ML estimates for real and hypothetical materials (not first-principles results):

ML-r²SCAN run on Rb2GdMg5Si3F7 in I4/mcm finished: elastic constant (C11) = 111 GPa
ML-r²SCAN run on YIn3Se6 in P21/m finished: elastic constant (C11) = 82 GPa
ML-r²SCAN run on V4GePN2 in P-6m2 finished: elastic constant (C11) = 258 GPa
ML-r2SCAN+rVV10 run on RbLi2Sc3O6 in R3m finished: elastic constant (C11) = 272 GPa
ML-r²SCAN run on BaZn2Mg2 in P4/nmm finished: elastic constant (C11) = 51 GPa
ML-r²SCAN run on Hf2Ni2Ge3SbIr2 in C2 finished: elastic constant (C11) = 247 GPa
ML-r²SCAN run on CuS2 in P21/c finished: elastic constant (C11) = 111 GPa
ML-r²SCAN run on SrCeZnAl2 in Imm2 finished: elastic constant (C11) = 90 GPa
ML-r²SCAN run on Sr6La4Ta2ZnO18 in P-3 finished: elastic constant (C11) = 196 GPa
ML-r²SCAN run on Cu6As5 in C2/c finished: elastic constant (C11) = 139 GPa
ML-r²SCAN run on SrPdO3 in P63mc finished: elastic constant (C11) = 112 GPa
ML-r²SCAN run on Mg3Ca2Ge2N6 in C2/c finished: elastic constant (C11) = 215 GPa